Within ML-r2SCAN with HSE06 band edges, an interstitial Li atom (Li_{i}) in As2Na4S7 (C2/c, no. 15) (in the growth that favours it most) (remark: further charges may be stable) is found to have a formation energy for E_F in the middle of the band gap of 0.86 eV.
The (011) surface of SrPbHf2O6 (Imm2) was studied in ML-r2SCAN, where its ionisation energy equals 5.45 eV.
melt-quenched amorphous Si0.92Al0.08O0.603N0.905 was studied in ML-r2SCAN with HSE06's shift (remark: a learned potential made the glass; this method failed a lab check), where its predicted optical band gap (Tauc) equals 5.02 eV.
Within ML-r2SCAN, ScAl2P3 (Cc) is found to have a static ε_r of 12.0.
H14I4N4O2PtSn12 (P-1, no. 2) was studied in ML-r2SCAN+rVV10, where its conduction-band effective mass equals 0.81 m0.
A Ni-on-Cd substitution (Ni_{Cd}) in AsCdGeP (Cc, no. 9) was studied in ML-DD-RSH-CAM (remark: further charges may be stable), where its acceptor ionization energy (−/0) equals 0.76 eV.
Within ML-r2SCAN with hybrid band edges, the Tb0.7P0.3O1.1N0.47–4H-SiC interface (remark: a learned potential made the glass; this method failed a lab check; 4f levels left out) is found to have a conduction band offset (CBO, Tb0.7P0.3O1.1N0.47 relative to 4H-SiC) of 0.96 eV.
Within ML-r2SCAN, the crystalline Ta3Pt/Al2O3 interface (remark: a learned potential made the glass; this method failed a lab check) is found to have a metal gate effective work function of 4.16 eV.
the La0.6Ga0.4O1.09N0.27–GaN interface was studied in ML-r2SCAN with hybrid band edges (remark: a learned potential made the glass; this method failed a lab check), where its conduction band offset (CBO, La0.6Ga0.4O1.09N0.27 relative to GaN) equals 1.15 eV.
Within ML-RPBE, the (110) surface of In2Ru (C2/m, no. 12) is found to have an E_vac − E_F of 4.07 eV.
P21/c TaON(100) on Fm-3m BaO(100), fit 2 was studied in ML-r2SCAN+rVV10 (remark: this method failed a lab check), where its separation work equals 0.60 J m-2.
Within ML-r2SCAN, CSnZn (P21/c, no. 14) is found to have a predicted electronic band gap of 0.00 eV.
P-421m BaTe3(101) on Fd-3m La2Zr2O7(110) was studied in ML-r2SCAN+rVV10 with HSE06 band edges, where its barrier height for holes going from BaTe3 to La2Zr2O7 equals 2.20 eV.
crystalline Nb3VC4 on amorphous ZrO2 was studied in ML-r2SCAN (remark: a learned potential made the glass; this method failed a lab check), where its metal gate effective work function equals 4.10 eV.
Within ML-r2SCAN+rVV10 with HSE06 band edges, Ti (10-11) deposited on BaAu2O4 (110) (remark: this method failed a lab check) is found to have a Schottky barrier to the conduction band of 1.01 eV.
melt-quenched amorphous (Ta2O5)0.734(Al2O3)0.101(TiO2)0.165 was studied in ML-r2SCAN+rVV10 (remark: a learned potential made the glass), where its modulus of elasticity equals 94 GPa.
Within ML-r2SCAN, crystalline Ru3Al on amorphous HfO2 (remark: a learned potential made the glass) is found to have a work of adhesion W_ad for rigid separation of 1.83 J m-2.
Within ML-BEEF-vdW, on RPBE's structures, the (110) surface of AgGe2Pt7 (I4/mmm, no. 139) is found to have an OOH adsorption energy (BEEF-vdW) of 3.70 eV.
The interchange of one Zn atom and one Mg atom in MgP4Ti2Zn (I-4, no. 82) (charge: 0) was studied in ML-r2SCAN, where its formation energy of a close antisite pair equals -0.19 eV.
the junction between LaxY1−xGaO3 (x = 0.5) and KTaO3, pseudomorphic on Ba0.5Pb0.5Zr0.5Ge0.5O3(001) was studied in an ML model of a dielectric-dependent hybrid+SOC (remark: this method failed a lab check), where its barrier height for electrons going from La0.5Y0.5GaO3 to KTaO3 equals -1.76 eV.
Within an ML model of a learned potential, melt-quenched amorphous As74Se26 is found to have a density (d) of 4.45 g/cm^3.
Within ML-r2SCAN, Pd9Au2Hg2GaSb2 (Cmmm) is found to have a predicted electronic band gap of 0.00 eV.
Within ML-r2SCAN, the (100) surface of Au8Mo (I4/mmm, no. 139) is found to have a surface energy γ of 1.06 J m-2.
amorphous SiO2-TiO2 (molar ratio 96:4) was studied in ML-r2SCAN+rVV10 (remark: a learned potential made the glass), where its formation energy equals -2.99 eV atom⁻¹.
Within ML-r2SCAN, InNbRh2 (I4/mmm, no. 139) is found to have a bulk modulus B_0 of 213 GPa.
Within ML-r2SCAN+rVV10 with HSE06 band edges, Rh (111) bonded to ThO2 (110) is found to have a Schottky barrier to the conduction band of 3.48 eV.
Within ML-r2SCAN+rVV10 with HSE06 band edges, YSi (001) deposited on CdP2 (100) (remark: this method failed a lab check) is found to have a Schottky barrier to the conduction band of 0.90 eV.
Within ML-r2SCAN, Cu3S3TeV (R3m, no. 160) (at 300 K) is found to have a monoisotopic lattice thermal conductivity of 8.0 W m-1 K-1.
The (010) surface of Cu2NiO3 (C2/m, no. 12) was studied in ML-r2SCAN, where its ionisation energy equals 5.04 eV.
Within ML-r2SCAN+rVV10 with HSE06 band edges, In on Te's site in BaIn3GaTe4Se3 (P21/m) (in the growth that favours it most) (remark: further charges may be stable) is found to have a formation energy for E_F in the middle of the band gap of 1.61 eV.
Within ML-r2SCAN, AlBa3Zn3 (Cmcm, no. 63) is found to have a predicted electronic band gap of 0.00 eV.
Within ML-r2SCAN, amorphous Zr37N52Ta11 (remark: a learned potential made the glass) is found to have a mass per unit volume of 7.35 g/cm^3.